These calculated values have been blurred a little, so none is exact.

The transition level above valence band (+3/+2) for V$_\text{O}$–F$_\text{O}$ in bixbyite diindium trioxide, according to approximate PBE0, is about 3.05 eV.
With exchange and correlation described by approximate r²SCAN, the transition level above valence band (+4/+3) for W$_\text{In}$–Sn$_\text{In}$ in indium gallium zinc oxide (P2/m, an ordered alloy) (remark: Sn_In–W_In(+4) may not be converged) is 1.1 eV.
The transition level above valence band (0/-1) for O on N's site next to a vacancy of Si in Si2N2O (Cmc21) (remark: O_N–v_Si can rearrange into a lower defect), according to approximate HSE06, is 1.97 eV.
Using approximate r²SCAN, we find that the transition level above valence band (-2/-4) for V$_\text{O}$–C$_\text{Al}$ in α-aluminum(III) oxide (remark: C_Al–v_O(-2) can rearrange into a lower defect; C_Al–v_O(-4) can rearrange into a lower defect; C_Al–v_O(-4) may not be converged; C_Al–v_O can rearrange into a lower defect; the host may rearrange around C_Al–v_O(-4)) is about 5.88 eV.
[approximate r²SCAN] The transition level above valence band (-3/-4) for W on Hf's site next to a vacancy of O in HfZrO4 (Pc, an ordered alloy) (remark: some electrons of W_Hf–v_O(-3) may be the host's own; some electrons of W_Hf–v_O(-4) may be the host's own) is 3.94 eV.
